Estimates, from a fitted model

# ML-estimated rigidity modulus [gigapascals]; ML-estimated formation enthalpy [eV/at.]; ML-estimated coefficient of linear thermal expansion [×10⁻⁶ K⁻¹]; ML-estimated thermal conductivity [W/(cm K)]
EuO2 60 -2.91 11.7 0.054
CMo 240 -0.19 4.9 1.30
GdO12Sm7 60 -3.78 9.4 0.0260
Dy0.25Y0.75B5.7 90 -0.46 6.0 0.380
Ti0.9Ag0.1Sn 58 -0.40 12.2 0.052
FeMoSc 51 -0.15 9.4 0.146
CdO12Te3Zr 54 -1.60 8.2 0.0263
Ti3P 74 -0.89 9.9 0.0501
Co3.8Ni0.2P (Pm-3m, #221) 75 -0.29 11.7 0.057
Fm-3m HfC0.8703P0.0967 180 -1.13 7.4 0.254
B0.0142C1.017O0.0008Sn 90 0.48 4.5 0.69
GaH4Mo2O8P 39 -1.72 12.4 0.0307
NbPSn 70 -0.61 9.8 0.123
I41/a LiYCl4 13 -2.46 22.0 0.0159
Fe0.9Ni0.1 68 -0.01 11.6 0.54
Sm2.94Y0.06AlC 47 -0.43 8.9 0.0198